Machine-learning estimates for materials that may not exist

Ag<sub>2</sub>CdGeS<sub>4</sub> (space group R3); ML-r²SCAN+rVV10 and r²SCAN; hole polaron coupling constant (Froehlich alpha) 1.10
LaAgTe<sub>2</sub> (space group P-42<sub>1</sub>m); ML-r²SCAN+rVV10 and r²SCAN; hole polaron coupling constant (Froehlich alpha) 0.95
calcium metaborate-I; ML-r²SCAN; hole polaron coupling constant (Froehlich alpha) 6.8
Ca<sub>2</sub>Mg<sub>3</sub>P<sub>2</sub>N<sub>4</sub> (space group P-1); ML-r²SCAN; hole polaron coupling constant (Froehlich alpha) 1.93
Ag3NbSe4 (space group P-43m); ML-r²SCAN+rVV10 and r²SCAN; hole polaron coupling constant (Froehlich alpha) 0.226
Sn<sub>3</sub>SiO<sub>8</sub> (space group I-42m); ML-r²SCAN; hole polaron coupling constant (Froehlich alpha) 4.9
yttrium orthotantalate (space group P2/c); ML-r²SCAN; hole polaron coupling constant (Froehlich alpha) 3.4
Sr<sub>2</sub>La<sub>2</sub>Ag<sub>2</sub>Po<sub>3</sub>Se<sub>3</sub> (space group P1); ML-r²SCAN+rVV10 and r²SCAN; hole polaron coupling constant (Froehlich alpha) 1.20
TiSnO<sub>4</sub> (space group Pmn2<sub>1</sub>); ML-r²SCAN; hole polaron coupling constant (Froehlich alpha) 3.2
Ca5Ge2P6 (space group Pbam); ML-r²SCAN; hole polaron coupling constant (Froehlich alpha) 0.83
AgAlGeSe<sub>4</sub> (space group I-4); ML-r²SCAN; hole polaron coupling constant (Froehlich alpha) 0.87
Mg<sub>4</sub>ZnTe<sub>5</sub> (space group P3m1); ML-r²SCAN+rVV10 and r²SCAN; hole polaron coupling constant (Froehlich alpha) 1.26
GaAlAs<sub>2</sub>O<sub>8</sub> (space group P-31m); ML-r²SCAN; hole polaron coupling constant (Froehlich alpha) 4.2
CdAlAsS (space group R3m); ML-r²SCAN; hole polaron coupling constant (Froehlich alpha) 0.63
Ti<sub>6</sub>Cu<sub>6</sub>TePbO<sub>19</sub> (space group P1); ML-r²SCAN; hole polaron coupling constant (Froehlich alpha) 3.7
RbNaGa2Br8 (space group R-3); ML-r²SCAN+rVV10 and r²SCAN; hole polaron coupling constant (Froehlich alpha) 10.1